Approximate values: calculated results with some random noise added.

Turning to Bi substituting for Ge or Si at the interface of Ge grown on Si0.25Ge0.75(001) (impurity sheet density 1.59×10¹⁴ cm⁻²) (remark: the alloy is an ordered stand-in), the approximate r2SCAN ΔE (substituting for Ge in bulk Si0.25Ge0.75, relative to the main interface site) amounts to about -0.02 eV.
The approximate r2SCAN functional places the ΔE (substituting for Ga in bulk GaAs, relative to the main interface site) for In incorporated on Al or Ga sites at the AlAs/GaAs(001) heterojunction interface (impurity sheet density 1.56×10¹⁴ cm⁻²) at about 0.04 eV.
Note that the approximate r2SCAN ΔE (substituting for N in bulk GaN, relative to the main interface site) for substitutional Te on the N site at the AlN/GaN(0001) interface (impurity sheet density 2.85×10¹⁴ cm⁻²) is 0.0 eV.
The predicted site energy w.r.t. the main interface site (substitutional, 1st Si atomic layer) for nitrogen occupying Ge or Si lattice sites at the interface of Si0.5Ge0.5 on (111)-oriented silicon (impurity sheet density 1.95×10¹⁴ cm⁻²) (remark: another sort of site lies lower; the alloy is an ordered stand-in), using approximate r2SCAN, is about 0.14 eV.
The approximate r2SCAN number for the ΔE vs. main interface site (Ge site, Ge interior) of Bi substituting for Ge or Si at the interface of Ge grown on Si0.25Ge0.75(001) (impurity sheet density 1.59×10¹⁴ cm⁻²) (remark: the alloy is an ordered stand-in) is 0.0 eV.
The approximate r2SCAN value of the ΔE vs. main interface site (Si site, Si interior) for substitutional Be on Ge or Si sites at the Ge/Si(110) interface (impurity sheet density 1.59×10¹⁴ cm⁻²) is 1.15 eV.
For reference, the approximate r2SCAN energy on the Ga site in the fourth atomic layer of In0.5Ga0.5P relative to the main interface site for Be substituting for Al, Ga or In at the In0.5Al0.5P/In0.5Ga0.5P(001) interface (impurity sheet density 1.55×10¹⁴ cm⁻²) is about -0.01 eV.
Method: approximate r2SCAN; property: interstitial energy in the GaSb interior with respect to the main interface site; structure: H as an interstitial at the interface of InAs on GaSb(001) (1.33×10¹⁴ per cm²); value: 0.11 eV.
The approximate r2SCAN data give the relative energy of an interstitial in bulk silicon (main interface site as zero) for Li as an interstitial at the interface of GaP on Si(001) (1.69×10¹⁴ per cm²) as about -0.01 eV.
In approximate HSE06, the ΔE vs. main interface site (Ge site, Ge interior) associated with substitutional Bi on Ge or Si sites at the Ge/Si(001) interface (impurity sheet density 1.69×10¹⁴ cm⁻²) is about 0.1 eV.
Here the energy with respect to the main interfacial site when replacing nitrogen in the first atomic layer of In0.25Ga0.75N for substitutional Bi on the N site at the In0.25Ga0.75N/GaN(0001) interface (impurity sheet density 2.85×10¹⁴ cm⁻²) is given by approximate r2SCAN as about 0.02 eV.
For the interstitial energy in the Si0.75Ge0.25 interior with respect to the main interface site of the Si0.75Ge0.25/Si(110) heterojunction with F incorporated interstitially at the interface (impurity sheet density 1.19×10¹⁴ cm⁻²) (remark: the alloy is an ordered stand-in), approximate r2SCAN yields about -0.04 eV.
Approximate r2SCAN | Fe substituting for Al, Ga or In at the In0.5Al0.5As/In0.5Ga0.5As(001) interface (impurity sheet density 1.44×10¹⁴ cm⁻²) | ΔE (substituting for In in bulk In0.5Al0.5As, relative to the main interface site) | about 0.2 eV
Method: approximate HSE06; property: interstitial energy in the Si0.75Ge0.25 interior with respect to the main interface site; structure: the Si0.75Ge0.25/Si(001) heterojunction with Cl incorporated interstitially at the interface (impurity sheet density 1.69×10¹⁴ cm⁻²) (remark: the alloy is an ordered stand-in); value: about 0.0 eV.
With the approximate r2SCAN functional, the ΔE (substituting for Si in Si atomic layer 3, relative to the main interface site) for substitutional Sn on Ge or Si sites at the Ge/Si(111) interface (impurity sheet density 1.95×10¹⁴ cm⁻²) works out to about 0.0 eV.
The approximate HSE06 prediction for the relative energy of an interstitial in bulk silicon (main interface site as zero) of the Ge/Si(001) heterojunction with H incorporated interstitially at the interface (impurity sheet density 1.69×10¹⁴ cm⁻²) is about 0.08 eV.
Property: ΔE (substituting for P in bulk In0.5Ga0.5P, relative to the main interface site); system: N incorporated on As or P sites at the In0.5Ga0.5P/GaAs(001) heterojunction interface (impurity sheet density 1.56×10¹⁴ cm⁻²); approximate r2SCAN value: about 0.04 eV.
The approximate r2SCAN data give the E(interstitial at interface) − E(main interface site) for the Ge/Si(110) heterojunction with F incorporated interstitially at the interface (impurity sheet density 1.59×10¹⁴ cm⁻²) as -0.01 eV.
